Properties predicted by machine learning for known or invented materials (not calculations):

ML-r2SCAN, quasi-harmonic to first order predicts that ScTi3N4 (Cmmm) has a r2SCAN-calculated average linear thermal expansivity at room temperature of 7.3 ×10⁻⁶ K⁻¹.

ML-r2SCAN gives ZnSc2Zr5Hf2 (P-6m2) a shear modulus μ of 43.5 GPa.

ML-r2SCAN gives CsRh5O8 (C2/m) a m_e* of 3.2 m₀.

ML-r2SCAN gives a (1 0 0)-oriented surface of Mo2Co2Fe6Ga3 (C2) a WF of 4.45 eV.

ML-r2SCAN predicts that the (010) surface of In4SiS3 (Cm) has a WF of 4.32 eV.

ML-r2SCAN predicts that AlRu2Y6 (Immm) has a bulk modulus of 64 GPa.

ML-r2SCAN with HSE06 band edges gives the vanadium phosphide/silicon(111) interface (remark: this method failed a lab check) an E_c − E_F at the interface of 0.52 eV.

ML-r2SCAN predicts that a (1 1 0)-oriented surface of Ga2Cu3Ca (Cmcm) has a r²SCAN adsorption energy of H of -0.44 eV.

ML-PBEsol predicts that Fe7SiSnGe6Rh4C (Pmm2) has an estimated band gap of 0.00 eV.

ML-PBEsol gives Cu14ZrPu7O30 (P31m) a shear modulus μ of 48.7 GPa.

ML-r2SCAN+rVV10 gives AcTlTe2 (R-3m) (remark: without LO-TO splitting) a highest optical phonon frequency at Γ of 117 1/cm.

ML-r2SCAN gives YAuP (Pnma) a bulk modulus of 107 GPa.

an ML model of the study of a defect (r2SCAN, against HSE06's band edges) predicts that Pd replacing Ga in ordered Ga0.25Al0.75N (Amm2) (remark: further charges may be stable) has a defect formation energy E_f (E_F at midgap, most favorable chemical potentials) of 6.00 eV.

ML-r2SCAN predicts that the (010) surface of Li2BeSnS4 (Pc) has an ionization potential of 6.52 eV.

ML-r2SCAN+U on a learned potential's paths gives Sr vacancy diffusion in Sr6GaCrB6O18 (P-1) (ion charge: 2, path: the easiest) a migration energy of 2.01 eV.

ML-r2SCAN predicts that Zr2Cu3Os4Pt4 (Cc) has a formation energy of -0.36 eV/atom.

ML-r2SCAN+U gives a (1 0 -2)-oriented surface of Cs2Ga(SO4)2·6H2O (P21/c) (from the bulk band edges) an ionization potential of 6.59 eV.

ML-r2SCAN gives silicon strontium oxynitride glass (Si0.88Sr0.12O0.979N0.6) (remark: a learned potential made the glass) a formation energy per atom of -2.18 eV/atom.

ML-r2SCAN gives a neutral O vacancy defect in Sb2Ti4O11 (C2/c) (O-rich) a formation energy of 4.04 eV.

ML-r2SCAN predicts that Ga2KCsAs2O7 (Imm2) has a m_e* of 1.24 m₀.

ML-r2SCAN gives YGdRb2S4 (R-3m) a high-frequency dielectric constant ε_∞ (r2SCAN) of 4.51.

ML-r2SCAN+rVV10 gives Ca6PdN (C2/m) a plasma frequency of 2.78 eV.

ML-r2SCAN+rVV10 predicts that the trititanium aluminide (10-10)/tantalum(110) interface (remark: this method failed a lab check) has a separation work of 4.44 J m-2.

ML-r2SCAN predicts that V2SiC (P63/mmc) has a bulk modulus of 219 GPa.